Estimated by a model fitted to DFT

Calculations on Pm-3m YbIn(110) on P63mc AlN(11-20) with surrogate r2SCAN+rVV10 (remark: this method failed a lab check: work of separation) yield an interfacial work of separation of 1.44 J/m².
With surrogate r2SCAN+rVV10, we obtain for a monoclinic Nb₂Se(100)/cubic TbMg(110) stack an interfacial work of separation of 2 J/m².
Calculations on Y(0001) bonded to BaWO₄(001) with surrogate r2SCAN+rVV10 (remark: this method failed a lab check: a work of adhesion's change between two substrates) yield an interfacial work of separation of 1.28 J/m².
Calculations on a cubic HfRu(110)/cubic Co₂FeAl(110) stack with surrogate r2SCAN+rVV10 yield an interfacial work of separation of 4.5 J/m².
With surrogate r2SCAN+rVV10, we obtain for R-3m LiPb(11-20) on Pnma HfSi(001) an interfacial work of separation of 1.43 J/m².
Calculations on a cubic Fe(110)/orthorhombic SrHfO₃(001) stack with surrogate r2SCAN+rVV10 (remark: this method failed a lab check: work of separation) yield an interfacial work of separation of 1.65 J/m².
With surrogate r2SCAN+rVV10, we obtain for a tetragonal TaO₂(110)/hexagonal SrPd₅(0001) stack an interfacial work of separation of 1.93 J/m².
With surrogate r2SCAN+rVV10, we obtain for a hexagonal Ti₂InN(10-10)/cubic Pd(100) stack an interfacial work of separation of 2.86 J/m².
Calculations on Pnma TiSi(001) on R-3m RbLaS2(0001) with surrogate r2SCAN+rVV10 (remark: this method failed a lab check: work of separation) yield an interfacial work of separation of 0.3 J/m².
With surrogate r2SCAN+rVV10, we obtain for Ibam V6Si5(110) on Pnma Mg2SiO4(100) (remark: this method failed a lab check: work of separation) an interfacial work of separation of 0.77 J/m².
With surrogate r2SCAN+rVV10, we obtain for Im-3m Ta(100) on P63/mmc BaAgP(10-10) (remark: this method failed a lab check: work of separation) an interfacial work of separation of 1.68 J/m².
With surrogate r2SCAN+rVV10, we obtain for an orthorhombic TiGe₂(001)/cubic CeO₂(111) stack (remark: this method failed a lab check: work of separation) an interfacial work of separation of 1.7 J/m².
Calculations on P63/mmc K3Bi(0001) on P63/mmc K3Sb(0001) with surrogate r2SCAN+rVV10 yield an interfacial work of separation of 0.51 J/m².
Calculations on Fm-3m SnF3(110) on P21/m HfS3(001) with surrogate r2SCAN+rVV10 yield an interfacial work of separation of 0.13 J/m².
With surrogate r2SCAN+rVV10, we obtain for Re(0001) bonded to ReB₂(11−20) (remark: this method has passed no lab check, and failed one on pairs that react) an interfacial work of separation of 5.48 J/m².
With surrogate r2SCAN+rVV10, we obtain for a cubic HoHg(100)/cubic NdSb(100) stack an interfacial work of separation of 1.75 J/m².
With surrogate r2SCAN+rVV10, we obtain for a hexagonal WS₂(0001)/rhombohedral Sb₂TeSe₂(0001) stack an interfacial work of separation of 0.3 J/m².
With surrogate r2SCAN+rVV10, we obtain for a cubic AuZn(100)/hexagonal BaAg₅(0001) stack an interfacial work of separation of 2.02 J/m².
With surrogate r2SCAN+rVV10, we obtain for a tetragonal Ta₅Ge₃(110)/cubic LuS(100) stack an interfacial work of separation of 2.09 J/m².
Calculations on an orthorhombic FeAl₃Si₂(100)/trigonal Te(10-10) stack with surrogate r2SCAN+rVV10 (remark: this method failed a lab check: work of separation) yield an interfacial work of separation of 0.82 J/m².
Calculations on a cubic TbAs(100)/hexagonal Re(10-10) stack with surrogate r2SCAN+rVV10 yield an interfacial work of separation of 2.67 J/m².
Calculations on a cubic LaSn₃(100)/tetragonal In(101) stack with surrogate r2SCAN+rVV10 yield an interfacial work of separation of 1.27 J/m².
Calculations on Cd(0001) bonded to rutile-structured GeO₂(101) with surrogate r2SCAN+rVV10 (remark: this method failed a lab check: a work of adhesion's change between two substrates) yield an interfacial work of separation of 0.8 J/m².
With surrogate r2SCAN+rVV10, we obtain for a W(110) (Im-3m)/monoclinic BiO₂(100) stack (remark: this method failed a lab check: work of separation) an interfacial work of separation of 3.87 J/m².
Calculations on Cu₃Au(111) bonded to ZrSi(111) with surrogate r2SCAN+rVV10 (remark: this method has passed no lab check, and failed one on pairs that react) yield an interfacial work of separation of 2.75 J/m².
With surrogate r2SCAN+rVV10, we obtain for a tetragonal MoSi₂(110)/tetragonal CuPN₂(100) stack (remark: this method failed a lab check: work of separation) an interfacial work of separation of 2.88 J/m².
Calculations on Pt(111) bonded to InTaO₄(010) with surrogate r2SCAN+rVV10 (remark: this method failed a lab check: a work of adhesion's change between two substrates) yield an interfacial work of separation of 1.31 J/m².
Calculations on a tetragonal CoPt(101)/tetragonal W₂B(101) stack with surrogate r2SCAN+rVV10 yield an interfacial work of separation of 4.42 J/m².
Calculations on Sr(001) on ZrO2(001) (baddeleyite structure) with surrogate r2SCAN+rVV10 (remark: this method failed a lab check: a work of adhesion's change between two substrates) yield an interfacial work of separation of 1.35 J/m².
With surrogate r2SCAN+rVV10, we obtain for C2/m NbSb2(10-1) on Pm-3m VRh3(100) an interfacial work of separation of 2.98 J/m².
With surrogate r2SCAN+rVV10, we obtain for P-3m1 TiTe2(0001) on R-3m NaInS2(10-11) (remark: this method failed a lab check: work of separation) an interfacial work of separation of 0.23 J/m².
With surrogate r2SCAN+rVV10, we obtain for Pm-3m HfRu(100) on R-3m AgScO2(0001) (remark: this method failed a lab check: work of separation) an interfacial work of separation of 3.23 J/m².